Machine-learning estimates, not calculations

formula & theory & remark & work of separation [J/m²] \\
\hline
BAs(111)B [F$\bar{4}$3m] covered by Ti$_2$Se(010) [Pnnm] & estimated r²SCAN+rVV10 & this method failed a lab check: work of separation & 2.54 \\